Estimated by a model fitted to DFT

{"compound": "film of V3Sn(100) on La2O2Se(0001)", "method": "ML-predicted r²SCAN+rVV10", "remark": "this method failed a lab check: work of separation", "interface separation energy [J/m^2]": 1.6}
{"compound": "film of Ti5Al2C3(0001) on ZnCN2(110)", "method": "ML-predicted r²SCAN+rVV10", "remark": "this method failed a lab check: work of separation", "interface separation energy [J/m^2]": 2.2}
{"compound": "film of CuSe2(101) on NbAs(001)", "method": "ML-predicted r²SCAN+rVV10", "interface separation energy [J/m^2]": 3.7}
{"compound": "Pnma Ni2Ge(101) on Pm-3m MgPd(110)", "method": "ML-predicted r²SCAN+rVV10", "interface separation energy [J/m^2]": 2.5}
{"compound": "P4/mmm BaNb4O6(001) on Fm-3m YSb(100)", "method": "ML-predicted r²SCAN+rVV10", "interface separation energy [J/m^2]": 1.5}
{"compound": "film of Ir3Si4(100) on Zr(0001)", "method": "ML-predicted r²SCAN+rVV10", "interface separation energy [J/m^2]": 4.2}
{"compound": "film of TaB(001) on GaF3(0001)", "method": "ML-predicted r²SCAN+rVV10", "remark": "this method failed a lab check: work of separation", "interface separation energy [J/m^2]": 2.9}
{"compound": "film of Nb3Au(110) on ThRh3(110)", "method": "ML-predicted r²SCAN+rVV10", "interface separation energy [J/m^2]": 5.6}
{"compound": "film of Nb2GaC(0001) on RuTe2(100)", "method": "ML-predicted r²SCAN+rVV10", "remark": "this method failed a lab check: work of separation", "interface separation energy [J/m^2]": 2.8}
{"compound": "P4/mmm MnGa(001) on P4/mmm FeNi(101)", "method": "ML-predicted r²SCAN+rVV10", "interface separation energy [J/m^2]": 4.1}
{"compound": "Fd-3m LaMg2(111) on Pm-3n Nb3Te(111)", "method": "ML-predicted r²SCAN+rVV10", "interface separation energy [J/m^2]": 2.4}
{"compound": "film of In(101) on DyCl3(010)", "method": "ML-predicted r²SCAN+rVV10", "remark": "this method failed a lab check: work of separation", "interface separation energy [J/m^2]": 0.4}